Surrogate-model predictions

We ran ML-estimated r2SCAN+rVV10 on a LaMg<sub>3</sub>(100)/cubic HfO<sub>2</sub>(110) junction (remark: this method failed a lab check: work of separation) and found that its ideal work of separation is 1.81 J/m2.
We ran ML-estimated r2SCAN+rVV10 on a LaSn<sub>3</sub>(100)/SiO<sub>2</sub>(100) [P4<sub>1</sub>2<sub>1</sub>2] junction (remark: this method failed a lab check: work of separation) and found that its ideal work of separation is 2.32 J/m2.
We ran ML-estimated r2SCAN+rVV10 on a LiBr(100)/NaMgAs(001) junction and found that its ideal work of separation is 0.28 J/m2.
We ran ML-estimated r2SCAN+rVV10 on I41/amd ScVO4(101) on R-3m RbLaSe2(10-14) and found that its ideal work of separation is 0.73 J/m2.
When a Nb<sub>3</sub>Au(110)/In(101) junction is calculated with ML-estimated r2SCAN+rVV10, the ideal work of separation is 3.03 J/m2.
When a Tl(10-11)/K<sub>3</sub>Bi(0001) junction is calculated with ML-estimated r2SCAN+rVV10 (remark: this method failed a lab check: work of separation), the ideal work of separation is 0.56 J/m2.
We ran ML-estimated r2SCAN+rVV10 on a tetragonal YSi<sub>2</sub>(001)/Ge(110) junction (remark: this method failed a lab check: work of separation) and found that its ideal work of separation is 1.43 J/m2.
When a TaN(10-10) [P-62m]/Sm<sub>2</sub>O<sub>2</sub>S(0001) junction is calculated with ML-estimated r2SCAN+rVV10 (remark: this method failed a lab check: work of separation), the ideal work of separation is 2.52 J/m2.
We ran ML-estimated r2SCAN+rVV10 on Be(0001)/HfSiO<sub>4</sub>(100) (remark: this method failed a lab check: a work of adhesion's change between two substrates) and found that its ideal work of separation is 0.73 J/m2.
We ran ML-estimated r2SCAN+rVV10 on Pbam Ti9Se2(010) on I4/mmm Pt2Si(101) and found that its ideal work of separation is 2.52 J/m2.
When a TiIr<sub>3</sub>(110)/B<sub>13</sub>C<sub>2</sub>(01-12) junction is calculated with ML-estimated r2SCAN+rVV10, the ideal work of separation is 4.95 J/m2.
We ran ML-estimated r2SCAN+rVV10 on a LaPt<sub>2</sub>(110)/Mo<sub>2</sub>B(211) junction and found that its ideal work of separation is 3.43 J/m2.